tin(100)/silicon nitride (10$\bar{1}$0) (β-silicon nitride structure) interface / ML-r2SCAN+rVV10 (remark: this method failed a lab check) / ideal work of separation: 1.4 J/m²
lead(001)/sodium chloride (001) (rock salt structure) interface / ML-r2SCAN+rVV10 (remark: this method failed a lab check) / ideal work of separation: 0.2 J/m²
yttrium(0001)/WC-terminated ditungsten carbide (110) (ζ-Fe2N structure) interface / ML-r2SCAN+rVV10 (remark: this method failed a lab check) / ideal work of separation: 3.9 J/m²
Nb(110) on Mg-ended KMgF3(001) (cubic perovskite structure) / ML-r2SCAN+rVV10 (remark: this method failed a lab check) / ideal work of separation: 0.6 J/m²
Zr(0001) on CaCO3(10−14) (calcite structure) / ML-r2SCAN+rVV10 (remark: this method failed a lab check) / ideal work of separation: 1.2 J/m²
palladium(001)/vanadium pentoxide (001) (shcherbinaite structure) interface / ML-r2SCAN+rVV10 (remark: this method failed a lab check) / ideal work of separation: 0.9 J/m²
lithium(110)/yttrium monosilicide (111) (CrB structure) interface / ML-r2SCAN+rVV10 (remark: this method failed a lab check) / ideal work of separation: 1.5 J/m²
cadmium(0001)/magnesium fluoride (100) (rutile structure) interface / ML-r2SCAN+rVV10 (remark: this method failed a lab check) / ideal work of separation: 0.2 J/m²
Cr(110) on LaOCl(001) (matlockite structure) / ML-r2SCAN+rVV10 (remark: this method failed a lab check) / ideal work of separation: 0.7 J/m²
Al(001) on Al-ended Nb2AlC(0001) (211 MAX structure) / ML-r2SCAN+rVV10 (remark: this method failed a lab check) / ideal work of separation: 2.5 J/m²
rhodium(111)/N-terminated Ti$_{3}$AlN(001) (antiperovskite structure) interface / ML-r2SCAN+rVV10 (remark: this method failed a lab check) / ideal work of separation: 4.5 J/m²
Ru(0001) on Re-ended ReB2(0001) (rhenium diboride structure) / ML-r2SCAN+rVV10 (remark: this method failed a lab check) / ideal work of separation: 5.7 J/m²
vanadium(110)/bismuth oxychloride (001) (matlockite structure) interface / ML-r2SCAN+rVV10 (remark: this method failed a lab check) / ideal work of separation: 1.2 J/m²
TiN(001) on SnO2(100) (rutile structure) / ML-r2SCAN+rVV10 (remark: this method failed a lab check) / ideal work of separation: 1.9 J/m²
TiN(001) on TiSi(001) (FeB structure) / ML-r2SCAN+rVV10 (remark: this method failed a lab check) / ideal work of separation: 1.7 J/m²
calcium(001)/titanium disilicide (111) (C49 structure) interface / ML-r2SCAN+rVV10 (remark: this method failed a lab check) / ideal work of separation: 1.8 J/m²
iridium(001)/nickel germanide (111) (MnP structure) interface / ML-r2SCAN+rVV10 (remark: this method failed a lab check) / ideal work of separation: 4.1 J/m²
CuZn(110) on WO2(100) (tugarinovite structure) / ML-r2SCAN+rVV10 (remark: this method failed a lab check) / ideal work of separation: 1.4 J/m²
scandium trialuminide (111)/titanium dioxide (100) (rutile structure) interface / ML-r2SCAN+rVV10 (remark: this method failed a lab check) / ideal work of separation: 1.3 J/m²
vanadium(110)/palladium silicide (11$\bar{2}$1) (Fe2P structure) interface / ML-r2SCAN+rVV10 (remark: this method failed a lab check) / ideal work of separation: 4.2 J/m²
W(110) on AlF3(01−12) (rhombohedral trifluoride structure) / ML-r2SCAN+rVV10 (remark: this method failed a lab check) / ideal work of separation: 0.7 J/m²
titanium aluminide (101)/titanium disilicide (111) (C54 structure) interface / ML-r2SCAN+rVV10 (remark: this method failed a lab check) / ideal work of separation: 3.2 J/m²
tungsten(110)/titanium monoboride (101) (FeB structure) interface / ML-r2SCAN+rVV10 (remark: this method failed a lab check) / ideal work of separation: 5.0 J/m²
iridium(111)/yttrium oxide (110) (bixbyite structure) interface / ML-r2SCAN+rVV10 (remark: this method failed a lab check) / ideal work of separation: 1.5 J/m²